Estimates from a network trained on simulations for possibly hypothetical materials (not simulated directly)

| formula | space group | functional | electron effective mass m* [m_0] |
|---|---|---|---|
| Bi2CdO4 | P41212 | ML-r²SCAN+rVV10 | 1.13 |
| MgCoF4 | C2/c | ML-r²SCAN+U | 33 |